Estimates from a network trained on simulations for materials that may not exist:

When the interface between Zr(0001) and YTaO₄(010) (M′-fergusonite type) is calculated with ML-r2SCAN+rVV10 with HSE06 band edges, the n-type Schottky barrier height is 1.10 eV.